# Output of a DFT surrogate for real and hypothetical materials (not calculations)

ML-r2SCAN+rVV10 gives melt-quenched amorphous Sn-Ge-O (cation ratio Sn:Ge = 84:16) (remark: a learned potential made the glass) a mass per unit volume of 6.24 g/cm³.

ML-r2SCAN+rVV10 predicts that melt-quenched amorphous Te-Se-Ge (6 at.% Se and 3 at.% Ge, balance Te) (remark: a learned potential made the glass) has a mass per unit volume of 5.65 g/cm³.

ML-r2SCAN+rVV10 gives amorphous Ge47Hf33Y14C6 oxide (remark: a learned potential made the glass) a mass per unit volume of 5.99 g/cm³.

ML-r2SCAN+rVV10 gives melt-quenched amorphous silicon niobium oxide (Nb/(Si+Nb) = 0.44) (remark: a learned potential made the glass) a mass per unit volume of 3.08 g/cm³.

ML-r2SCAN+rVV10 predicts that melt-quenched amorphous tantalum lanthanum aluminum hafnium oxide (La/(Ta+La+Al+Hf) = 0.29, Al/(Ta+La+Al+Hf) = 0.13, Hf/(Ta+La+Al+Hf) = 0.07) (remark: a learned potential made the glass) has a mass per unit volume of 7.14 g/cm³.

ML-r2SCAN+rVV10 predicts that melt-quenched amorphous BaZrScON (21.4 at.% Ba, 16.2 at.% Zr, 5.1 at.% Sc, 48.7 at.% O and 8.6 at.% N) (remark: a learned potential made the glass) has a mass per unit volume of 5.19 g/cm³.

ML-r2SCAN+rVV10 predicts that melt-quenched amorphous zinc indium aluminum oxide (In/(Zn+In+Al) = 0.14, Al/(Zn+In+Al) = 0.12) (remark: a learned potential made the glass) has a mass per unit volume of 5.46 g/cm³.

ML-r2SCAN+rVV10 gives melt-quenched amorphous titanium hafnium barium silicon oxide (Hf/(Ti+Hf+Ba+Si) = 0.27, Ba/(Ti+Hf+Ba+Si) = 0.21, Si/(Ti+Hf+Ba+Si) = 0.18) (remark: a learned potential made the glass) a mass per unit volume of 5.37 g/cm³.

ML-r2SCAN+rVV10 predicts that melt-quenched amorphous HfBSiON (30.3 at.% Hf, 5.7 at.% B, 1.9 at.% Si, 40.4 at.% O and 21.7 at.% N) (remark: a learned potential made the glass) has a mass per unit volume of 8.77 g/cm³.

ML-r2SCAN+rVV10 predicts that melt-quenched amorphous niobium tin oxide (Nb0.93Sn0.07O2.465) (remark: a learned potential made the glass) has a mass per unit volume of 4.26 g/cm³.

ML-r2SCAN+rVV10 gives amorphous Zn39Ga31Si23Al7 oxide (remark: a learned potential made the glass) a mass per unit volume of 4.33 g/cm³.

ML-r2SCAN+rVV10 predicts that melt-quenched amorphous Te-Sb-Ge (40 at.% Sb and 12 at.% Ge, balance Te) (remark: a learned potential made the glass) has a mass per unit volume of 5.83 g/cm³.

ML-r2SCAN+rVV10 gives melt-quenched amorphous tantalum germanium barium oxide (Ta0.87Ge0.06Ba0.07O2.365) (remark: a learned potential made the glass) a mass per unit volume of 7.22 g/cm³.

ML-r2SCAN+rVV10 predicts that melt-quenched amorphous PAlON (28.5 at.% P, 2.8 at.% Al, 54.9 at.% O and 13.7 at.% N) (remark: a learned potential made the glass) has a mass per unit volume of 2.59 g/cm³.

ML-r2SCAN+rVV10 predicts that amorphous Ti48Al34B18 oxynitride with 30% N (remark: a learned potential made the glass) has a mass per unit volume of 3.47 g/cm³.

ML-r2SCAN+rVV10 gives melt-quenched amorphous CaAlLaON (23.5 at.% Ca, 18.9 at.% Al, 3.7 at.% La, 46.9 at.% O and 7 at.% N) (remark: a learned potential made the glass) a mass per unit volume of 3.34 g/cm³.

ML-r2SCAN+rVV10 gives melt-quenched amorphous tellurium tantalum bismuth niobium oxide (Ta/(Te+Ta+Bi+Nb) = 0.31, Bi/(Te+Ta+Bi+Nb) = 0.2, Nb/(Te+Ta+Bi+Nb) = 0.11) (remark: a learned potential made the glass) a mass per unit volume of 6.64 g/cm³.

ML-r2SCAN meta-GGA gives amorphous N75P10Zr15 (remark: a learned potential made the glass) a mass per unit volume of 4.23 g/cm³.

ML-r2SCAN+rVV10 gives melt-quenched amorphous Te-Sb-As (31 at.% Sb and 6 at.% As, balance Te) (remark: a learned potential made the glass) a mass per unit volume of 5.83 g/cm³.

ML-r2SCAN meta-GGA predicts that a-Co-Ti-P (21 at.% Ti and 7 at.% P, balance Co) (remark: a learned potential made the glass) has a mass per unit volume of 7.64 g/cm³.

ML-r2SCAN+rVV10 gives a-Zr0.77P0.15Ba0.08OxNy (N/(N+O) = 0.06) (remark: a learned potential made the glass) a mass per unit volume of 5.00 g/cm³.

ML-r2SCAN+rVV10 predicts that amorphous Ga63Ta27Ir10 oxide (remark: a learned potential made the glass) has a mass per unit volume of 6.30 g/cm³.

ML-r2SCAN+rVV10 predicts that melt-quenched amorphous GaHfSiON (23 at.% Ga, 11.9 at.% Hf, 6.2 at.% Si, 35.3 at.% O and 23.6 at.% N) (remark: a learned potential made the glass) has a mass per unit volume of 6.43 g/cm³.

ML-r2SCAN+rVV10 predicts that melt-quenched amorphous titanium bismuth hafnium oxide (Bi/(Ti+Bi+Hf) = 0.24, Hf/(Ti+Bi+Hf) = 0.14) (remark: a learned potential made the glass) has a mass per unit volume of 6.17 g/cm³.